Machine-learning estimates, not calculations

When Se replacing an O atom beside substitutional La on the Hf sublattice in monoclinic HfO2 is calculated with surrogate HSE06, the energy lowering upon pairing, La_Hf(-1) + Se_O(+6) → La_Hf–Se_O(+5) is 1.75 eV.
We ran ML-predicted HSE06 on the As_Si-Cu_i complex in silicon and found that its binding energy at E_F = the conduction band's bottom is 0.43 eV.
We ran surrogate HSE06 on the nearest-neighbour configuration of substitutional Lu on the Zr site and Nb on the Zr sublattice in m-ZrO2 and found that its charge-conserving binding energy for Lu_Zr(-1) + Nb_Zr(0) → Lu_Zr–Nb_Zr(-1) is 0.05 eV.